# Neural-network predictions for real and hypothetical materials (not first-principles results)

At the ML-r²SCAN+rVV10 level, single-layer GaSe supported on WSi2(110) shows a unrelaxed work of separation of 0.61 J/m².
According to ML-r2SCAN, a-Fe0.51Pb0.2Y0.19Ge0.1 (remark: a learned potential made the glass; the modulus is about 15% above a fully relaxed glass's) has a Young's modulus of 65 GPa.
According to ML-RPBE, the (114) NiRh4Zn3 surface in Pmmm, #47 has an adsorption energy of OH by RPBE of 0.24 eV.
According to ML-r2SCAN, Na2LiInP2 in Ibam, #72 has an electronic permittivity by r2SCAN of 7.11.
At the ML-r2SCAN level, the (101) NiMnGe surface in P4/nmm, #129 shows a work function of 4.33 eV.
At the ML model of a learned potential level, amorphous Si82Ta13Al5 oxide shows a density of 2.82 g/cm³.
According to ML-r2SCAN, an amorphous SiO2/HfO2 gate stack with 75% Co–25% Ge oxide dipole layer (remark: a learned potential made the glass; this method failed a lab check; the HfO2 is largely crystalline) has a threshold shift of -0.149 V.
At the ML-r²SCAN+rVV10 with HSE06 band edges level, Sb2Se3(101) grown on Cu3TaS4(110) shows a valence offset (film less substrate) of -0.33 eV.
According to ML-r2SCAN, Pt at infinite dilution in copper (Cu) in Fm-3m, #225 has a heat of solution from its element of -0.59 eV.
At the ML-r2SCAN level, Ga at infinite dilution in scandium (Sc) in P6_3/mmc, #194 shows a heat of solution from its element of -1.26 eV.
According to an ML model of a learned potential, amorphous La55Y29Si16 oxide has a density of 5.38 g/cm³.
According to ML-r²SCAN with HSE06 band edges, YB2 on InAlAs2(001) (remark: this method failed a lab check) has an electron barrier of 0.35 eV.
At the ML-r2SCAN level, a-GeLaScOxNy (Ge:La:Sc = 59:22:19, O:N = 61:39) (remark: a learned potential made the glass) shows a formation energy of -2.05 eV/atom.
At the ML-r2SCAN level, P-doped Al at 900 K shows a free energy of segregation to grain boundaries of -0.56 eV.
At the ML-r2SCAN level, the (201) La5PtGa2 surface in Pbam, #55 shows a work function of 2.95 eV.
According to ML-r2SCAN, a neutral oxygen vacancy in TlNbO4 in P2_1/c, #14 (O-rich chemical potentials) has a formation energy of 1.72 eV.